Neural-network predictions for real and hypothetical materials (not first-principles results):

Task: estimate the ML-r²SCAN result for MgHf2Ni9 (P-1, triclinic).
Answer: ω_p 2.8 eV

Task: estimate the ML-r²SCAN result for the (11-1) face of ZrCN (C2/m, monoclinic).
Answer: ionization potential (IP) 5.6 eV

Q: What does ML-r2SCAN+rVV10 with HSE06 band edges give for a LuS(100) [Fm-3m]/YN(100) [Fm-3m] Schottky contact (remark: this method failed a lab check)?
A: The electron Schottky barrier is -0.4 eV.

Task: estimate the ML-r²SCAN result for the (101) face of Ti2Si (I4/mcm, tetragonal).
Answer: vacuum work function 3.6 eV